Ge2Nb2O7 (space group P2_1) by ML-r2SCAN meta-GGA -> bulk modulus 48.9 GPa
Cs6K3ScSb4 (space group P6_3/mmc) by ML-r²SCAN+rVV10 -> shear modulus 8.1 GPa
In0.125Al0.875As–Si0.3125Ge0.6875 heterointerface, coherently strained to (110)-oriented Sn by ML-HSE06+SOC (remark: this method failed a lab check) -> electron barrier from the first layer into the second -0.70 eV
Pr2TeO6 (space group P321) by ML-r2SCAN meta-GGA -> mean electron mass 0.67 electron masses
amorphous La1O1.09N0.27 on GaAs by ML-r²SCAN with hybrid band edges (remark: a learned potential made the glass; this method failed a lab check) -> electron barrier 1.13 eV
Ca10Mg5Pt6 (space group Cmm2), (100) surface by ML-r2SCAN meta-GGA -> surface energy 0.73 J/m²
K6ZnS4 (space group P6_3mc) by ML-r²SCAN+rVV10 -> mean electron mass 0.37 electron masses
Pnma ZrGe(001) deposited on Pmc2_1 AlGaN2(010) [wurtzite (10-10)] by ML-r²SCAN+rVV10 with HSE06 band edges (remark: this method failed a lab check) -> electron barrier 1.86 eV